a Co(0001) coating on tetragonal zirconia-type HfO2(101) was studied in ML-r2SCAN+rVV10 with HSE06 band edges, where its electron barrier equals 2.47 eV.
a film of rhombohedral Bi4Se3(0001) on cubic MgS(100) was studied in ML-r2SCAN+rVV10 with HSE06 band edges (remark: this method failed a lab check), where its electron barrier equals 2.34 eV.
a-Sb32Te68 (at.%) was studied in ML-r2SCAN+D3 (remark: a learned potential made the glass), where its predicted gap without tail states equals 0.88 eV.
the junction between Sr0.5Pb0.5Zr0.75Sn0.25O3 and Sr0.5Ba0.5HfO3, coherently strained to (001)-oriented Ba0.5Sr0.5TiO3 was studied in an ML model of a dielectric-dependent hybrid + SOC (remark: this method failed a lab check), where its electron barrier from the first layer into the second equals 0.60 eV.
Within an ML model of the study of a defect (r2SCAN, against HSE06's band edges), As on Si's site in Sc2Si2O7 in Fd-3m (remark: further charges may be stable) is found to have a defect's formation energy in mid-gap, under the growth that favours it of 1.63 eV.
Within ML-DD-RSH-CAM, a vanadium-on-La antisite defect in LaV3O9 in P2_1/m (remark: further charges may be stable) is found to have a transition level above valence band (0/-1) of 2.82 eV.
Within ML-r²SCAN, a dilute Mn impurity in body-centered tetragonal In is found to have a heat of solution from its element of 0.41 eV.
Within ML-r²SCAN, Zn and Cu on each other's sites in Cu2Zn3 in P-3m1 (charge: 0) is found to have an energy to exchange two nearby atoms of 0.20 eV.
AlSb/In0.9375Al0.0625As0.875P0.125 on GaAs(001) was studied in ML-HSE06 + SOC (remark: this method failed a lab check), where its electron barrier from the first layer into the second equals -0.41 eV.
Within ML-HSE06 + SOC, the junction between AlP0.1875As0.8125 and Ga0.125Al0.875As, coherently strained to (001)-oriented In0.875Ga0.125P (remark: this method failed a lab check) is found to have an electron barrier from the first layer into the second of 0.16 eV.
K4SnSi7As12 in Cm was studied in ML-HSE, where its predicted band gap equals 1.26 eV.
a film of fcc Rh(111) on cubic ZnS(100) was studied in ML-r2SCAN+rVV10 with HSE06 band edges (remark: this method failed a lab check), where its electron barrier equals 1.97 eV.
Within ML-r²SCAN, the Sc2Zn2Y (111) surface in P4/mbm is found to have a surface energy of 1.37 J/m2.
Sr2NiRh in P21/m was studied in ML-r²SCAN, where its predicted band gap equals 0.00 eV.
Within ML-r2SCAN+rVV10, B38H36 in P-1 is found to have an electron effective mass of 5.1 m_e.
RaAtCl in P4/nmm was studied in ML-r2SCAN+rVV10, where its predicted band gap equals 4.01 eV.